ML estimates for known or invented materials (not simulated directly)

ML-r²SCAN run on MgZn2CrO6 (R3) finished: hole density of states mass = 6.1 m_e
ML-r²SCAN run on monoclinic Ba2SrYO4 (P2/m, no. 10) finished: interband ε2 (2 eV) = 0.377
ML-r²SCAN run on Hf3Mn2Te (P4/mmm) finished: reflectance (550 nm) = 50.1 %
ML-r²SCAN run on Y3ScGaNi3Pt11 (Imm2) finished: lowest plasmon = 12.6 eV